Estimated by a model fitted to DFT

{"compound": "Y2C(0001) grown on YAg(110)", "method": "estimated r2SCAN+rVV10", "work of separation [J/m2]": 1.84}
{"compound": "TmIn3(110) grown on RbSmO2(10-14)", "method": "estimated r2SCAN+rVV10", "remark": "this method failed a lab check: work of separation", "work of separation [J/m2]": 0.89}
{"compound": "Ti(0001) grown on InBi(001)", "method": "estimated r2SCAN+rVV10", "work of separation [J/m2]": 2.13}
{"compound": "Fd-3m HfW2(100) on Pmc21 InGaN2(010) [wurtzite (10-10)]", "method": "estimated r2SCAN+rVV10", "remark": "this method failed a lab check: work of separation", "work of separation [J/m2]": 3.95}
{"compound": "SrF2(111) covered by Os(0001)", "method": "estimated r2SCAN+rVV10", "remark": "this method failed a lab check: a work of adhesion's change between two substrates", "work of separation [J/m2]": 0.56}
{"compound": "MoP(0001) grown on rhombohedral Ga2O3(01-12)", "method": "estimated r2SCAN+rVV10", "remark": "this method failed a lab check: work of separation", "work of separation [J/m2]": 2.93}
{"compound": "SnTe(111) grown on KLuS2(10-14)", "method": "estimated r2SCAN+rVV10", "work of separation [J/m2]": 0.38}
{"compound": "cubic TaN(100) grown on CuAlSe2(110)", "method": "estimated r2SCAN+rVV10", "remark": "this method failed a lab check: work of separation", "work of separation [J/m2]": 1.06}
{"compound": "monoclinic MoO2(010) grown on Cd(0001)", "method": "estimated r2SCAN+rVV10", "work of separation [J/m2]": 0.74}
{"compound": "P42/mnm TaO2(100) on Cmcm ScGe2(001)", "method": "estimated r2SCAN+rVV10", "work of separation [J/m2]": 1}
{"compound": "P4/mmm FePt(001) on R-3m CaCN2(01-12)", "method": "estimated r2SCAN+rVV10", "remark": "this method failed a lab check: work of separation", "work of separation [J/m2]": 1.21}
{"compound": "Ta4N5(100) grown on Mo(110)", "method": "estimated r2SCAN+rVV10", "work of separation [J/m2]": 3.7}
{"compound": "Fm-3m ZrN(100) on Fm-3m ScSb(100)", "method": "estimated r2SCAN+rVV10", "work of separation [J/m2]": 1.25}
{"compound": "Fm-3m CsF(100) on F-43m AlSb(100)", "method": "estimated r2SCAN+rVV10", "work of separation [J/m2]": 0.77}
{"compound": "Hf(10-10) grown on KSmS2(10-14)", "method": "estimated r2SCAN+rVV10", "remark": "this method failed a lab check: work of separation", "work of separation [J/m2]": 1.5}
{"compound": "NbO(110) grown on CdSiAs2(101)", "method": "estimated r2SCAN+rVV10", "remark": "this method failed a lab check: work of separation", "work of separation [J/m2]": 1.62}
{"compound": "Al6Ge5(10-11) grown on Ge2ON2(100)", "method": "estimated r2SCAN+rVV10", "work of separation [J/m2]": 3.03}
{"compound": "P21/m Ta2Se3(10-1) on Fd-3m MgCu2(110)", "method": "estimated r2SCAN+rVV10", "work of separation [J/m2]": 1.21}
{"compound": "Nb4O5(100) grown on CaZrO3(001)", "method": "estimated r2SCAN+rVV10", "remark": "this method failed a lab check: work of separation", "work of separation [J/m2]": 2.52}
{"compound": "Ir3Si4(100) grown on TiAl(110)", "method": "estimated r2SCAN+rVV10", "work of separation [J/m2]": 3.52}
{"compound": "Au(100) grown on Ca2ZnN2(001)", "method": "estimated r2SCAN+rVV10", "remark": "this method failed a lab check: work of separation", "work of separation [J/m2]": 1.1}
{"compound": "NaYS2(10-14) grown on GaP(110)", "method": "estimated r2SCAN+rVV10", "work of separation [J/m2]": 0.64}
{"compound": "Ag(100) grown on SrHg(110)", "method": "estimated r2SCAN+rVV10", "work of separation [J/m2]": 1.67}
{"compound": "cubic ZnS(111)B grown on CrBr3(0001)", "method": "estimated r2SCAN+rVV10", "work of separation [J/m2]": 0.36}